Approximate values from a learned model for real and hypothetical materials (not simulated directly)

| formula | space group | case | theory | remark | result |
|---|---|---|---|---|---|
| Be₄Mg₃Te₇ | C2 | - | ML-r²SCAN and r²SCAN+rVV10 | - | electronic permittivity 6.1 |
| cubic RbH(100) covered by fcc Au(100) | - | - | ML-r²SCAN+rVV10 with HSE06 band edges | this method failed a lab check | electron barrier 1.0 eV |
| film of monoclinic MgWO₄(111̄) on tetragonal CuInSe₂(110) | - | - | ML-r²SCAN+rVV10 with HSE06 band edges | - | valence offset (film less substrate) -3.3 eV |
| Ac₄As₂Se | R3̄m | - | ML-r²SCAN+rVV10 | - | shear modulus 26 GPa |
| Al₄Sc₅Ti | P4/mmm | - | ML-r2SCAN meta-GGA | - | predicted band gap 0.0 eV |
| Ba2BiPS5 | Cmc21 | - | ML-r²SCAN+rVV10 | - | hole mass 0.8 m_e |
| Sb₃Zr/amorphous ZrO₂ interface | - | - | ML-r2SCAN meta-GGA | a learned potential made the glass; this method failed a lab check | effective work function 4.2 eV |
| Tl4CrO4(NO3)2 | Cm | - | ML-r2SCAN meta-GGA | - | hole mass 3.2 m_e |
| InGaAs₂(001) covered by LaIr₂ | - | - | ML-r²SCAN with HSE06 band edges | this method failed a lab check | electron barrier -0.3 eV |
| black As(011) | - | - | ML-r²SCAN+D4 | - | surface energy 0.3 J/m2 |
| As₂Be₄Te | P4₂/nmc | - | ML-HSE06 hybrid DFT | - | predicted band gap 1.2 eV |
| monolayer BiOCl on Au(111) | - | - | ML-r²SCAN+rVV10 with HSE06 band edges | this method failed a lab check | electron barrier 0.1 eV |
| Sc5InRu2C5 | P3c1 | (10-11) surface | ML-r²SCAN+rVV10 | - | work function 3.5 eV |
| amorphous Si₈₁C₁₉ (2.531 g/cc) | - | - | ML-r²SCAN+rVV10 | a learned potential made the glass | Young's modulus 151 GPa |
| AlFeO₃ | P2₁/m | Al–Fe antisite pair, charge: 0 | ML-r²SCAN+U | - | energy to exchange two nearby atoms 0.2 eV |
| P6/mmm ScB2(0001) on R-3m RbDyS2(10-14) | - | - | ML-r²SCAN+rVV10 with HSE06 band edges | this method failed a lab check; 4f levels left out | electron barrier 0.7 eV |